compound & symmetry & method & direct optical absorption onset E$_{onset}$ at 10 μm⁻¹ [eV] \\
\hline
apatite-type Pb$_{5}$P$_{3}$O$_{12}$Br & - & ML-r2SCAN shifted to the HSE06 gap with spin–orbit coupling & 4.5 \\
Zn$_{2}$Ag$_{2}$Ca$_{3}$P$_{4}$ & P$\bar{3}$m1, trigonal & ML-r2SCAN shifted to the HSE06 gap & 2.5 \\
VCoO$_{4}$ & C2, monoclinic & ML-r2SCAN+U shifted to the HSE06 gap & 3.2 \\
Zn$_{2}$Ba$_{2}$O$_{2}$TeS & P3m1, trigonal & ML-r2SCAN shifted to the HSE06 gap & 3.9 \\